Estimated by a model fitted to DFT

According to ML-r2SCAN+rVV10, the hexagonal carbon(0001)/cubic magnesium germanide (111) interface (remark: this method failed a lab check: work of separation) has a work of separation per unit area of 0.44 J/m². At the ML-r2SCAN+rVV10 level, the tetragonal Gd₂BiO₂(001)/cubic cesium fluoride (100) interface (remark: this method failed a lab check: work of separation) shows a work of separation per unit area of 0.73 J/m². According to ML-r2SCAN+rVV10, Fm-3m ThN(100) on P63/mmc SrCuAs(10-10) (remark: this method failed a lab check: work of separation) has a work of separation per unit area of 1.41 J/m². At the ML-r2SCAN+rVV10 level, the cubic aluminum arsenide (110)/orthorhombic lanthanum gallate (001) interface shows a work of separation per unit area of 2 J/m². According to ML-r2SCAN+rVV10, Fm-3m Rb2S(111) on Pnma YScO3(110) has a work of separation per unit area of 0.95 J/m². At the ML-r2SCAN+rVV10 level, the trigonal silicon ditelluride (0001)/rhombohedral zinc metatitanate (0001) interface (remark: this method failed a lab check: work of separation) shows a work of separation per unit area of 0.44 J/m². According to ML-r2SCAN+rVV10, tin(100) deposited on Ta-terminated ditantalum nitride (101̄1) (remark: this method has passed no lab check, and failed one on pairs that react) has an interface separation energy of 3.18 J/m². According to ML-r2SCAN+rVV10, Pm-3n Nb3Pt(111) on P63mc PbI2(0001) (remark: this method failed a lab check: work of separation) has a work of separation per unit area of 1 J/m². According to ML-r2SCAN+rVV10, the cubic YAg(111)/orthorhombic thorium diselenide (001) interface (remark: this method failed a lab check: work of separation) has a work of separation per unit area of 1.64 J/m². According to ML-r2SCAN+rVV10, Li(110) on B-ended MgB2(0001) (aluminium diboride structure) (remark: this method has passed no lab check, and failed one on pairs that react) has an interface separation energy of 4.25 J/m². At the ML-r2SCAN+rVV10 level, the monoclinic molybdenum dioxide (101̄)/hexagonal potassium bismuthide (0001) interface (remark: this method failed a lab check: work of separation) shows a work of separation per unit area of 1.01 J/m². At the ML-r2SCAN+rVV10 level, the cubic chromium(110)/tetragonal zinc tin arsenide (110) interface (remark: this method failed a lab check: work of separation) shows a work of separation per unit area of 2.48 J/m².